Estimates for ideal, clean interfaces

1. orthorhombic Zr2Se(010) with a delafossite PtCoO2(0001) overlayer: ML-r2SCAN+rVV10 work of separation 5.7 J/m²